Rough figures, taken from calculations and perturbed at random

{"formula": "monoclinic hafnium dioxide", "case": "Mg–Y complex (Mg_Hf–Y_Hf)", "xc": "approximate DFT-HSE06", "complex binding energy (neutral pair from neutral constituents, > 0 is attractive) [eV]": 0.52}
{"formula": "4H-SiC", "sg": "P63mc", "case": "As on Si's site next to O on C's site", "xc": "approximate DFT-HSE06", "complex binding energy ((As_Si-O_C)[3+] formed from As_Si[+] + O_C[2+], > 0 is attractive) [eV]": -1.17}
{"formula": "α-aluminium oxide", "case": "Ca–H complex (Ca_Al–H_i)", "xc": "approximate DFT-HSE06", "complex binding energy ((Ca_Al-H_i)[2−] formed from Ca_Al[−] + H_i[−], > 0 is attractive) [eV]": -0.07}
{"formula": "gallium(III) nitride", "case": "C–S complex (C_Ga–S_N)", "xc": "approximate DFT-HSE06", "remark": "the host may rearrange around C_Ga–S_N(0)", "complex binding energy ((C_Ga-S_N)[0] formed from C_Ga[+] + S_N[+] + 2 e⁻, > 0 is attractive) [eV]": 1.53}
{"formula": "aluminium nitride", "case": "Ti–Zr complex (Ti_Al–Zr_Al)", "xc": "approximate DFT-HSE06", "charge-state transition level (0/−) referenced to the VBM [eV]": 4.49}